Estimates for ideal, clean interfaces

surrogate r2SCAN+rVV10 gives P4/mmm FePt(101) on Pm-3m ThRh3(110) an ideal work of separation (W_sep) of 3.61 J m⁻².